Neural-network predictions for known or invented materials (not simulated directly):

CsZn2GaS4 [I-42m], paired Cs-on-Zn and Zn-on-Cs antisites, charge: 0
functional: ML-r²SCAN
energy cost of swapping two nearby atoms: 3.4 eV

Ag2V5Ga [Pbam, #55], Ga_Ag + Ag_Ga antisite pair, charge: 0
functional: ML-r²SCAN
energy cost of swapping two nearby atoms: 0.1 eV

Y2FeCoC3 [Pmmm], Fe and Y on each other's sites, charge: 0
functional: ML-r²SCAN
energy cost of swapping two nearby atoms: 4.8 eV

Mg3Al2In2Cu3Ag3Au3 [P1, #1], Au_Cu + Cu_Au antisite pair, charge: 0
functional: ML-r²SCAN
energy cost of swapping two nearby atoms: -0.1 eV

trilithium antimonide [Pmmn, #59], Li_Sb + Sb_Li antisite pair, charge: 0
functional: ML-r²SCAN
energy cost of swapping two nearby atoms: 3.6 eV

HgMg3Te4 [P-4m2, #115], Mg_Hg + Hg_Mg antisite pair, charge: 0
functional: ML-r2SCAN+rVV10
energy cost of swapping two nearby atoms: 0.0 eV

Ba8RhN2 [C2/m, #12], Ba_Rh + Rh_Ba antisite pair, charge: 0
functional: ML-r²SCAN
energy cost of swapping two nearby atoms: 2.6 eV

Mn6LiO8 [Fm-3m, #225], Mn_Li + Li_Mn antisite pair, charge: 0
functional: ML-r2SCAN+U
energy cost of swapping two nearby atoms: 1.0 eV

Sc2CoPt [P4/mmm], Pt and Sc on each other's sites, charge: 0
functional: ML-r²SCAN
energy cost of swapping two nearby atoms: 3.3 eV

Ca3Si2Sc6O16 [P-1, #2], Sc_Si + Si_Sc antisite pair, charge: 0
functional: ML-r²SCAN
energy cost of swapping two nearby atoms: 2.7 eV

Sc3Au2In2 [Cmmm], Au and Sc on each other's sites, charge: 0
functional: ML-r²SCAN
energy cost of swapping two nearby atoms: 1.8 eV

HfCuIn [Cmcm, #63], Cu_Hf + Hf_Cu antisite pair, charge: 0
functional: ML-r²SCAN
energy cost of swapping two nearby atoms: 1.9 eV

PbBAsO5 [P31, #144], As_Pb + Pb_As antisite pair, charge: 0
functional: ML-r²SCAN
energy cost of swapping two nearby atoms: 3.8 eV

Hf2PbW2O12 [Cc], Hf and Pb on each other's sites, charge: 0
functional: ML-r²SCAN
energy cost of swapping two nearby atoms: 0.1 eV

Sc6ZnSbW6C8 [Pm-3m, #221], Sc_W + W_Sc antisite pair, charge: 0
functional: ML-r²SCAN
energy cost of swapping two nearby atoms: 0.6 eV

BaGe2O4 [P3, #143], Ge_Ba + Ba_Ge antisite pair, charge: 0
functional: ML-r²SCAN
energy cost of swapping two nearby atoms: 3.4 eV